Approximate values from a learned model (not first-principles results).

UN (space group Immm) by ML-r²SCAN+rVV10 -> density of states at the Fermi level 0.8 per eV per atom
PtZn₃Ti₄ (space group I4₁/a) by ML-LDA -> density of states at the Fermi level 0.9 per eV per atom
ZrNbSi2P2 (space group P-31m) by ML-r2SCAN -> density of states at the Fermi level 0.31 per eV per atom
HgPd₂Sr (space group Pnma) by ML-r2SCAN -> density of states at the Fermi level 0.34 per eV per atom